Surrogate-model predictions

At the ML-estimated r2SCAN+rVV10 level, cubic Fe (110) on a cubic Pd₃Sn (100) substrate shows a W_sep of 3.87 J/m2.
At the ML-estimated r2SCAN+rVV10 level, F-43m NbRuSb(100) on I-42d CuPN2(101) shows a W_sep of 2.99 J/m2.
According to ML-estimated r2SCAN+rVV10, Pm-3m TbHg(110) on Fm-3m Cu(100) has a W_sep of 2.67 J/m2.
At the ML-estimated r2SCAN+rVV10 level, Be (0001) on K-terminated KMgF₃ (001) (cubic perovskite structure) (remark: this method failed a lab check: a work of adhesion's change between two substrates) shows a W_sep of 0.27 J/m2.
According to ML-estimated r2SCAN+rVV10, Fm-3m KCl(100) on Fm-3m KI(100) has a W_sep of 0.18 J/m2.
According to ML-estimated r2SCAN+rVV10, α-Co₂Si (100) on a cubic PdCu₃ (110) substrate has a W_sep of 4.12 J/m2.
According to ML-estimated r2SCAN+rVV10, P63/mmc Tl(0001) on P63mc PbI2(0001) (remark: this method failed a lab check: work of separation) has a W_sep of 0.29 J/m2.
At the ML-estimated r2SCAN+rVV10 level, cubic ZrRu (100) on a CrB-type NiB (110) substrate shows a W_sep of 4.19 J/m2.
At the ML-estimated r2SCAN+rVV10 level, scheelite-type CaZnF₄ (101) on a M-GdNbO₄ (110) substrate shows a W_sep of 1.91 J/m2.
According to ML-estimated r2SCAN+rVV10, NaCl-type PaN (111) on a rhombohedral KErS₂ (0001) substrate (remark: this method failed a lab check: work of separation) has a W_sep of 0.39 J/m2.
According to ML-estimated r2SCAN+rVV10, Fd-3m HfW2(100) on P-3m1 SrMg2As2(0001) (remark: this method failed a lab check: work of separation) has a W_sep of 2.65 J/m2.
At the ML-estimated r2SCAN+rVV10 level, 4H SiC(0001)B on R3m MoS2(0001) shows a W_sep of 0.64 J/m2.